Surrogate-model predictions for known or invented materials.

| Crystal | Space group | Method | Remark | ω_max(Γ) [cm⁻¹] |
|---|---|---|---|---|
| YFe4Pt8 | I4/mmm | ML-r2SCAN | without LO-TO splitting | 265 |
| V6OF11 | P21/m | ML-r2SCAN+U | without LO-TO splitting | 557 |